NbZr<sub>2</sub> [I4/mcm], (001) surface by ML-r2SCAN → electron work function 3.61 eV
P-1 HfZrO4(110) [baddeleyite (110)] on Pnma YCuS2(001) by ML-r2SCAN+rVV10 (remark: this method failed a lab check) → work per unit area to separate the interface into two free surfaces 0.96 J m-2
Li2HoYTe4 [P3m1], (11-20) surface, from the bulk band edges by ML-r2SCAN+rVV10 (remark: 4f levels left out) → valence band maximum below the vacuum level 5.09 eV
In2SbP [I-42d], (110) surface by ML-r2SCAN → surface energy 0.55 J m-2
PtSc on amorphous zirconia, interfacial oxygen 2 nm⁻² by ML-r2SCAN (remark: a learned potential made the glass) → unrelaxed W<sub>sep</sub> 3.96 J m-2
MgNb3Co4 [I4/mmm] by ML-r2SCAN → electrical resistivity at 300 K 61 micro-ohm cm
P-3m1 SrZn2P2(0001) on F-43m InP(110) by ML-r2SCAN+rVV10 with HSE06 band edges → VBM of SrZn<sub>2</sub>P<sub>2</sub> relative to InP 0.35 eV
La<sub>4</sub>Ga<sub>15</sub>CuGe<sub>3</sub>Rh<sub>3</sub> [C2/m], (11-3) surface by ML-PBEsol → electron work function 3.99 eV
monolayer phosphorene on Cu(111) by ML-r2SCAN+rVV10 with HSE06 band edges (remark: this method failed a lab check) → n-type Schottky barrier height 0.46 eV
C<sub>10</sub>H<sub>5</sub>Cl<sub>2</sub>FO<sub>2</sub> [P-1] by ML-r2SCAN+rVV10 → effective mass of holes 6.9 mₑ
BiLaO<sub>3</sub> [R3c], H<sub>i</sub> by an ML model of the study of a defect (r2SCAN, against HSE06's band edges) (remark: further charges may be stable) → defect formation energy E<sub>f</sub> (E<sub>F</sub> at midgap, most favorable chemical potentials) 0.65 eV
Ga<sub>6</sub>Si<sub>9</sub>Ge<sub>4</sub>Te<sub>9</sub>S<sub>4</sub> [P2<sub>1</sub>] by ML-r2SCANh → static dielectric constant κ 10.5